However they are worded, all statements below give machine-learned estimates of the named method's results, not calculations or measurements. Some random noise has been added.

When an interface holding 9.2e14 Al atoms per square centimetre between Au(001) and WO3(001) (monoclinic tungsten trioxide structure) (remark: this method failed a lab check: a work of adhesion's change between two substrates) is treated with estimated r2SCAN+rVV10, the relaxed adhesion energy (work per area to split the interface, minimized over which surface keeps the impurity) is 1.6 J/m².
Turning to the V(110)/rhombohedral oxyfluoride-type YOF(0001) junction incorporating 0.25 ML of O (remark: this method failed a lab check: a work of adhesion's change between two substrates), the estimated r2SCAN+rVV10 separation energy per unit area (after relaxation, impurity kept on the side that minimizes the energy) amounts to 0.87 J/m2.
Evaluating the relaxed work of separation for the Cu3Au(111)/rutile-type IrO2(110) junction incorporating 7.5e14 O atoms per square centimetre (remark: this method has passed no lab check, and failed one on pairs that react) with estimated r2SCAN+rVV10 gives 2.4 J/m².
Within estimated r2SCAN, the work of separation for the Pb(111)/Ti-ended Ti2AlC(0001) (211 MAX structure) interface with Ti at an areal density of 12.4 nm^-2 (remark: not checked against measurements) comes to 2.2 J/m².
Within the estimated r2SCAN approximation, the relaxed work of adhesion for an interface holding 7.9 atoms of Zr per square nanometre between Ru(0001) and B-type pentoxide-type Nb2O5(111) (remark: not checked against measurements) takes the value 3.00 J/m2.
For the work of separation after relaxation for Ta-ended TaN(10-11) (tungsten carbide structure) covered first with 5.2e14 S atoms per square centimetre and then with Ga(010) (remark: this method has passed no lab check, and failed one on pairs that react), the estimated r2SCAN+rVV10 value is 1.5 J/m².
The estimated r2SCAN relaxed adhesion energy (work per area to split the interface, minimized over which surface keeps the impurity) for Ni(001) on TiO2-ended SrTiO3(001) (cubic perovskite structure) with F at a dose of 9.2e14 cm^-2 trapped beneath the film (remark: not checked against measurements) is about 0.8 J/m2.
